Surrogate-model predictions

P6/mmm NdGa2(10-11) on Pcca BiGaO3(001)
functional: surrogate r2SCAN+rVV10
remark: this method failed a lab check: work of separation
work of separation per unit area: 1.68 J/m2